Compound	Space group	Case	Method	Remark	Result
non-crystalline SiO₂-Al₂O₃-Y₂O₃ (molar ratio 64.9:29.7:5.4)	-	-	ML-r2SCAN	a learned potential made the glass	estimated electronic gap counting tail states 4.56 eV
La₃BO₃N₂	Pnma	-	ML-r2SCAN	-	mh* 1.41 m₀
non-crystalline Te₇₆Ge₂₄	-	-	ML-r2SCAN+D3	a learned potential made the glass	formation energy per atom (ΔEf) 0.08 eV/atom
RuAs₂ (112̄) surface	C2/m	-	ML-r2SCAN	-	γ_surf 1.33 J/m²
Ti	P6/mmm	dilute Si solute	ML-r2SCAN	-	impurity solution energy relative to its pure element -1.32 eV
Mg₇La₇O₃₀	R3̄	neutral oxygen monovacancy, O-rich	ML-r2SCAN+U	-	formation enthalpy -0.46 eV
ordered K₀.₇₅Li₀.₂₅Ge (010) surface	Pnma	-	an ML model of the study of adsorption in HSE06+D4 (starting from r2SCAN's structures)	-	HSE06-D4 adsorption energy of CO -0.32 eV
Rh₂CaO₄	I4₁/amd	-	ML-HSE06	-	ε_inf 5.08